A machine-learned model estimated all of the following values to approximate the stated functional; they are not calculations or measurements. Some random noise has been added.

The segregation energy (final minus initial energy as the dopant leaves the semiconductor interior for the best interface site) obtained with ML-estimated r2SCAN for Co (hcp) on Si(001) with Al on the Si sublattice at the interface (remark: an idealized interface) is -1.34 eV.
For a system consisting of substitutional Sb on the Ge site at the plane of contact between Lu5Si3 and Ge(001) (remark: an idealized interface), the ML-estimated r2SCAN energy of segregation (dopant at the optimal interface site minus dopant in the semiconductor) is -0.87 eV.
For YGa2 on SiGe(110) with the B_i defect at the interface (remark: an idealized interface), the interface segregation energy (lowest-energy interface site minus semiconductor bulk site) expected from ML-estimated r2SCAN is -3.2 eV.
Within the ML-estimated r2SCAN approximation, the best-site segregation energy (interface minus semiconductor interior) for an extra Zn atom between lattice sites located at the Ge(001)/YSn3 (relaxed from COD 4343790) boundary (remark: an idealized interface) takes the value -2.14 eV.
Q: What is the ML-estimated r2SCAN interface segregation energy (referenced to the dopant inside the semiconductor, negative if the best interface site attracts it) for As on a host lattice site placed at the ZrRu (relaxed from COD 1539013)-on-Ge(110) interface (remark: an idealized interface)? A: -1.77 eV.
Here the best-site segregation energy for one Ti atom in an interstitial position in the interfacial region of amorphous Y2O3/SiGe(001) (remark: an idealized interface; a learned potential made the glass) is given by ML-estimated r2SCAN as -2.9 eV.
